Learned estimates of DFT results for known or invented materials (not calculations)

Crystal; Space group; Case; Theory; Remark; Result
amorphous La2O3-doped SiO2 (11.1 mol% La2O3); -; -; ML-r2SCAN+rVV10; a learned potential made the glass; gravimetric density 3.19 g/cm^3
a-S75As11Se10Ag4; -; -; ML-r2SCAN+rVV10; a learned potential made the glass; formation energy relative to the pure elements 0.09 eV/atom
Ag3VF6; P21/c; (010) surface, from the bulk band edges; ML-r2SCAN+U; -; E_vac − E_VBM 5.97 eV
MnGeO3; No. 69; Mn_i diffusion, ion charge: 2, path: the easiest; ML-HSE06 on a learned potential's paths; -; activation barrier for hopping 1.00 eV